Estimated by a model fitted to DFT

According to ML-predicted r2SCAN+rVV10, Pnnm Zr2Se(110) on Pnma Ni2Si(001) has a work of separation of 3.9 J/m².